Q: What does ML-HSE06 give for nickel-site neodymium in KNiF3 (Pnma) (remark: further charges may be stable; 4f levels left out)?
A: The (+/0) level relative to the valence band maximum is 5.01 eV.

Task: estimate the ML-r²SCAN with HSE06 band edges result for nitrogen-site carbon in Zn4P6N12S (I-43m) (remark: further charges may be stable).
Answer: (+/0) level relative to the valence band maximum 0.51 eV

Q: What does ML-HSE06 give for aluminum-site magnesium in Zn2AlO2N (Cmc21) (remark: further charges may be stable)?
A: The (+/0) level relative to the valence band maximum is 0.28 eV.

Task: estimate the ML-HSE06 result for phosphorus-site sulfur in ordered InAs0.5P0.5 (I-42d) (remark: further charges may be stable).
Answer: (+/0) level relative to the valence band maximum 0.93 eV